Surrogate-model predictions

When the Ti<sub>Mo</sub>-W<sub>Mo</sub> complex in 2H-moly disulfide is calculated with ML-estimated HSE06, the E<sub>bind</sub> (positive means attraction) for Ti<sub>Mo</sub>′′ + W<sub>Mo</sub><sup>×</sup> ⇌ (Ti<sub>Mo</sub>-W<sub>Mo</sub>)′′ is -0.15 eV.
When the Be<sub>B</sub>-La<sub>B</sub> complex in hexagonal boron nitride is calculated with ML-predicted HSE06 (remark: shallow levels aren't counted), the (+/0) charge transition level above the VBM is 1.25 eV.
We ran surrogate HSE06 on the Te<sub>Si</sub>-K<sub>i</sub> complex in c-elemental silicon (remark: shallow levels aren't counted) and found that its (3+/2+) charge transition level above the VBM is 0.24 eV.
When the Te<sub>N</sub>-Zr<sub>Al</sub> complex in wurtzite aluminium nitride is calculated with surrogate HSE06, the E<sub>bind</sub> (positive means attraction) for Te<sub>N</sub><sup>•••</sup> + Zr<sub>Al</sub><sup>•</sup> ⇌ (Te<sub>N</sub>-Zr<sub>Al</sub>)<sup>••••</sup> is -0.87 eV.
When O on Si's site next to interstitial Cl in 3C-SiC (F-43m) is calculated with ML-estimated HSE06, the E<sub>bind</sub> (positive means attraction) for O<sub>Si</sub><sup>×</sup> + Cl<sub>i</sub><sup>•</sup> ⇌ (O<sub>Si</sub>-Cl<sub>i</sub>)<sup>•</sup> is 2.37 eV.
When Lu<sub>i</sub> migration in hexagonal beryllium monoxide (BeO) (P6<sub>3</sub>mc, hexagonal) (wurtzite, q = +3) is calculated with estimated HSE06, the migration barrier is 2.14 eV.
We ran surrogate HSE06 on the Te<sub>C</sub>-Co<sub>i</sub> complex in cubic carbon (C) (Fd-3m, cubic) and found that its E<sub>bind</sub> (positive means attraction) for neutral pair from neutral constituents is 1.69 eV.
We ran ML-estimated HSE06 on the H<sub>i</sub>-N<sub>i</sub> complex in α-aluminum(III) oxide (remark: shallow levels aren't counted) and found that its (2+/+) charge transition level below the CBM is 5.84 eV.